Output of a DFT surrogate.

We ran ML-r²SCAN on the (001) surface of Zn2V8O11 (I4/mmm) and found that its work function φ is 2.94 eV.
We ran ML-r2SCAN with HSE06 band edges on the Zn interstitial in RbPt$_2$S$_3$ (R$\bar{3}$m, No. 166) (in the growth that favours it most) (remark: further charges may be stable) and found that its formation energy (E$_F$ = E$_g$/2) is 2.16 eV.
When Cs4BaCa3H6Pd4F18 (Imma) is calculated with ML-r²SCAN, the effective mass of a hole (m*$_h$) is 1.81 m0.
We ran ML-GGA-PBEsol on the (310) face of Hf$_4$NbC$_4$ (I4/m, No. 87) and found that its work function φ is 3.68 eV.
We ran ML-r²SCAN on the (010) face of Li$_2$NpO$_4$ (Pnma, No. 62) and found that its surface energy σ is 0.58 J/m².
We ran ML-r²SCAN on Hf$_3$TiN$_5$ (P6$_3$/mmc, No. 194) and found that its plasma frequency ω$_p$ is 2.53 eV.
When amorphous Al$_{0.98}$Hf$_{0.02}$O$_{1.51}$ is calculated with ML-r²SCAN (remark: a learned potential made the glass), the DC dielectric constant is 8.8.
When amorphous Al$_{0.67}$Sc$_{0.22}$Hf$_{0.11}$O$_{1.56}$ is calculated with ML-r2SCAN with HSE06's shift (remark: a learned potential made the glass; this method failed a lab check), the predicted Tauc band gap is 5.88 eV.
When Li3RbB4O8 (R-3) is calculated with ML-r²SCAN, the enthalpy of formation is -2.51 eV per atom.
We ran ML-r²SCAN on Cs$_2$KSr$_3$CN$_2$ (P222, No. 16) and found that its predicted E$_{gap}$ is 0.00 eV.
When a Cu$_3$Si gate electrode on ZrO$_2$, with 2 O/nm² at the interface is calculated with ML-r²SCAN (remark: a learned potential made the glass; this method failed a lab check), the effective workfunction Φ$_{eff}$ is 4.34 eV.
When a pair of Ca_Zn and Zn_Ca antisite defects in CaZnSi$_2$As$_4$ (I$\bar{4}$, No. 82) (charge: 0) is calculated with ML-r²SCAN, the site-exchange energy for two neighboring atoms is 1.32 eV.
When a HfZr gate electrode on HfSiO$_4$ is calculated with ML-r²SCAN (remark: a learned potential made the glass; this method failed a lab check), the effective workfunction Φ$_{eff}$ is 3.93 eV.
When ScMo$_2$O$_6$N (Pa$\bar{3}$, No. 205) is calculated with ML-r²SCAN, the static dielectric constant κ is 8.6.
We ran ML-r²SCAN on amorphous Si77Mg23 oxide (remark: a learned potential made the glass) and found that its per-atom formation energy is -2.91 eV per atom.
When Rb$_3$SnMg$_2$F$_9$ (P$\bar{3}$m1, No. 164) is calculated with ML-HSE, the predicted E$_{gap}$ is 5.34 eV.
We ran ML-r2SCAN+U on Ba$_3$V$_6$FeIr$_2$O$_{18}$ (P$\bar{3}$m1, No. 164) and found that its effective mass of a hole (m*$_h$) is 8.5 m0.
We ran ML-HSE06 with spin-orbit coupling where it matters, over all directions on silver metaphosphate (R$\bar{3}$c, No. 167) and found that its effective mass of electrons is 0.50 m0.
When Li-site Pd in Rb$_2$Li$_{14}$Pb$_3$O$_{14}$ (Immm, No. 71) is calculated with ML-r2SCAN with HSE06 band edges (remark: further charges may be stable), the trap level E$_t$ − E$_v$ (0/+) is 2.39 eV.
We ran ML-r²SCAN on Ba$_4$ZrCo$_3$O$_{12}$ (P1, No. 1) and found that its enthalpy of formation is -2.40 eV per atom.
We ran ML-r2SCAN+rVV10 with HSE06 band edges on GeF$_2$(100) on top of CdSiAs$_2$(101) and found that its valence band discontinuity ΔE$_v$ (positive if higher in GeF$_2$) is -2.13 eV.
When Ag$_3$Ge$_2$S$_5$ (P1, No. 1) is calculated with ML-HSE, the predicted E$_{gap}$ is 0.88 eV.
We ran ML-r2SCAN on a learned potential's paths on Ca vacancy diffusion in Ca$_2$Cu$_3$O$_5$ (Cmmm, No. 65) (ion charge: 2, path: the easiest) and found that its E$_m$ is 1.89 eV.
When Fm-3m NaBr(110) on P4/nmm PrOI(001) is calculated with ML-r2SCAN+rVV10 with HSE06 band edges (remark: 4f levels left out), the valence band discontinuity ΔE$_v$ (positive if higher in NaBr) is -0.12 eV.
When an O vacancy in Zn$_3$TeO$_2$ (Cc, No. 9) (in the growth that favours it most) is calculated with ML-r2SCAN with HSE06 band edges (remark: further charges may be stable), the formation energy (E$_F$ = E$_g$/2) is 0.74 eV.
We ran ML-r²SCAN on a dilute Mg solute in Pt (Fm-3m) and found that its heat of solution with respect to the pure elemental solute is -2.61 eV.
We ran an ML model of a learned potential on amorphous silicon strontium oxynitride (Si$_{0.7}$Sr$_{0.3}$O$_{1.279}$N$_{0.281}$) and found that its density (d) is 3.15 g/cm^3.
We ran ML-GGA-PBEsol on CeEuY$_2$O$_6$ (P$\bar{6}$m2, No. 187) and found that its electrical resistivity at 300 K is 82 μΩ-cm.
When Xe(100) on top of Ga$_2$Te$_5$(101) is calculated with ML-r2SCAN+rVV10 with HSE06 band edges, the valence band discontinuity ΔE$_v$ (positive if higher in Xe) is -2.58 eV.
We ran ML-r²SCAN on a pair of Cr_N and N_Cr antisite defects in NiCrN$_2$ (I$\bar{4}$2d, No. 122) (charge: 0) and found that its site-exchange energy for two neighboring atoms is 6.06 eV.
When C$_{10}$H$_8$N$_8$ (P$\bar{1}$, No. 2) is calculated with ML-HSE, the ion-clamped dielectric constant is 2.98.
When Bi and Fe on each other's sites in Nb6FeBi2 (P-62m) (charge: 0) is calculated with ML-r²SCAN, the site-exchange energy for two neighboring atoms is 1.68 eV.